ML estimates for materials that may not exist (not first-principles results)

crystal	symmetry	system	functional	remark	result
Mo₃Ru/amorphous ZrO₂	-	-	ML-r2SCAN meta-GGA	a learned potential made the glass	unrelaxed work of separation 2.9 J/m^2
yttrium tantalum oxide glass (Y₀.₆₅Ta₀.₃₅O₁.₈₅)	-	-	ML-r2SCAN meta-GGA	a learned potential made the glass	static relative permittivity εr 20
hafnium tetrabromide	P2/c, #13	(010) surface plane, from the bulk band edges	ML-HSE06 hybrid DFT	-	ionization energy 7.8 eV
Nb₃Si₄	Cmcm, #63	-	ML-DFT (PBEsol)	-	G 113 GPa
Pd₂AuAs	Fm-3m, #225	(100) surface plane	ML-r2SCAN meta-GGA	-	surface formation energy 0.9 J/m^2
FeVO4	Cmcm	-	ML-r2SCAN+U and HSE06	-	static k value 15
P4₂/nmc HfO₂(001) deposited on Fd-3m ZnGa₂O₄(110)	-	-	ML-r2SCAN+rVV10 with HSE06 band edges	-	VBO (HfO₂ relative to ZnGa₂O₄) -0.3 eV
Mg₂AuInSe₄	I-42m, #121	-	ML-r2SCAN+rVV10	-	estimated energy gap 1.1 eV
Si-Y-Zr-O glass (cation ratio Si:Y:Zr = 92:6:2)	-	-	ML-r2SCAN+rVV10	a learned potential made the glass	Young's modulus 67 GPa
Zn2SiCl6	Pa-3	-	ML-HSE06 hybrid DFT	-	estimated energy gap 4.9 eV
Y₂Se₂S	C222, #21	neutral missing sulfur atom, S-rich	ML-r2SCAN+rVV10	-	defect formation energy 4.8 eV
amorphous Ge41P17Te25Se17	-	-	ML-r2SCAN with HSE06's shift	a learned potential made the glass; this method failed a lab check	estimated Tauc band gap 0.5 eV
CdS₁₋ₓSeₓ (x = 0.375)/InAs₁₋ₓSbₓ (x = 0.125) heterojunction, strained to Al₀.₈₇₅Ga₀.₁₂₅Sb (001)	-	-	ML-HSE06 + spin-orbit coupling	this method failed a lab check	VBO (CdS₀.₆₂₅Se₀.₃₇₅ relative to InAs₀.₈₇₅Sb₀.₁₂₅) -1.1 eV
PdNi₄P₂	P4₂/mnm, #136	(211) surface plane	ML-r2SCAN meta-GGA	-	*OH adsorption energy ΔE from r2SCAN -0.3 eV
ZnO/AlₓGa₁₋ₓN (x = 0.75) heterojunction, strained to ZnO (0001)	-	-	ML-HSE06 + spin-orbit coupling	this method failed a lab check	VBO (ZnO relative to Al₀.₇₅Ga₀.₂₅N) 0.4 eV
VRuGe	I4mm, #107	-	ML-r2SCAN meta-GGA	-	G 92 GPa
bilayer Pt2SbTe2	-	-	ML-r2SCAN+rVV10	this method failed a lab check	work of separation W_sep 0.56 J/m^2
Fm-3m MgS(100) deposited on P-4m2 InGaSb₂(001) [zincblende (100)]	-	-	ML-r2SCAN+rVV10 with HSE06 band edges	-	VBO (MgS relative to InGaSb₂) -2.4 eV
FeSc₂Te₄	Fd-3m, #227	(111) surface plane, from the bulk band edges	ML-r2SCAN meta-GGA	-	ionization energy 4.6 eV
Ca2Bi2Te5	P-3m1	-	ML-r2SCAN meta-GGA	-	mh* 0.6 m0
TaVCO₇	P2₁3, #198	-	ML-r2SCAN meta-GGA	-	formation energy per atom -2.3 eV atom⁻¹
R-3m BaTiF₆(11-20) deposited on Fm-3m NaCl(100)	-	-	ML-r2SCAN+rVV10	this method failed a lab check	W_sep 0.3 J/m^2
Li₄Sn₃Se₈	R-3m, #166	-	ML-r2SCAN meta-GGA	-	conduction-band effective mass 0.3 m0
Hf-Ta-Ge-O glass (cation ratio Hf:Ta:Ge = 76:15:9)	-	-	ML-r2SCAN meta-GGA	a learned potential made the glass	static relative permittivity εr 18
62.4GeO<sub>2</sub>·20.4TiO<sub>2</sub>·7.5Nb<sub>2</sub>O<sub>5</sub>·9.7SiO<sub>2</sub> glass	-	-	ML-r2SCAN with HSE06's shift	a learned potential made the glass; this method failed a lab check	estimated Tauc band gap 4.7 eV
SrBi4Si3O13	P-1	(001) surface, from the bulk band edges	ML-HSE06 hybrid DFT	-	ionization energy 6.2 eV
TlPO₂	Pbcm, #57	(210) surface plane	ML-r2SCAN meta-GGA	-	ionization energy 5.6 eV
P-42₁m BaTe₃(100) deposited on I4mm BaSrTi₂O₆(110) [perovskite (100)]	-	-	ML-r2SCAN+rVV10 with HSE06 band edges	-	VBO (BaTe₃ relative to BaSrTi₂O₆) 1.9 eV
Ag₂Pb₂O₃	R-3m, #166	-	ML-HSE06 hybrid DFT	-	high-frequency dielectric constant ε∞ 6.4
Ca2LaMoO5N	Cmc21	(010) surface	ML-r2SCAN meta-GGA	-	ionization energy 5.9 eV
MgHf2N2S2	R-3m	(10-17) surface	an ML model of the study of adsorption in HSE06+D4 (starting from r2SCAN+rVV10's structures)	-	HSE06-D4 adsorption energy of CO -0.9 eV
Hf₁₅Zr₅Al₈Si₄Te₄	C2/m, #12	-	ML-DFT (PBEsol)	-	room-temperature resistivity 71 μΩ cm